Surrogate-model predictions

* Cmc21 MoP2(010) on P63/mmc Mg(0001): estimated r²SCAN+rVV10 work of separation 1.5 J/m²
* MgF₂(110) (P4₂/mnm)/CdS(112̄0) (P6₃mc) interface: estimated r²SCAN+rVV10 work of separation 0.3 J/m²